Please note that all values here are machine-learned estimates of the indicated method's results, not actual calculations or measurements. Some random noise has been added.

Density functional theory with ML-HSE06 puts the binding energy (positive if they attract) (between neutral defects) for S on Si's site next to S on Si's site in zinc-blende SiGe (F-43m, an ordered alloy) at 1.1 eV.
According to ML-HSE06, the binding energy Eb (neutral defects, positive = bound) for a V_In-W_Ga pair in CuAu-I ordered In₀.₅Ga₀.₅As (atomically ordered alloy) equals 0.7 eV.
[ML-r2SCAN+rVV10] The work of adhesion (energy per area to part the interface into relaxed surfaces, leaving the impurity where the energy is lower) for a layer of Na(110) on a substrate of B-ended TiB2(0001) with 1.4e15 atoms/cm² of O sandwiched between them (remark: this method has passed no lab check, and failed one on pairs that react) is 3.4 J/m2.
The ML-r2SCAN number for the bulk-to-interface transfer energy (dopant energy at the best interface site minus that in the semiconductor) of an extra B atom between lattice sites at the interface between PtSi and SiGe(110) (remark: an idealized interface) is -2.7 eV.
The ML-r2SCAN+rVV10 data give the interfacial work of separation (both surfaces relaxed, impurity retained by the one that binds it more strongly) for a film of Ag(001) on TaSi2(11-21) with Mg at 0.53 monolayer coverage at the interface (remark: this method has passed no lab check, and failed one on pairs that react) as about 2.1 J/m2.
The predicted relaxed work of separation (cost per unit area of detaching the film, with the impurity on the more favourable face) for Ag(111) bonded to Ta3N5(110) with 1/4 ML of N in between (remark: not checked against measurements), using ML-r2SCAN, is 0.54 J/m2.
For interstitial Al next to interstitial F in zinc-blende SiGe (F-43m, an ordered alloy), the binding energy of the complex (neutral pair from neutral constituents, positive means attraction) expected from ML-HSE06 is about 1.3 eV.
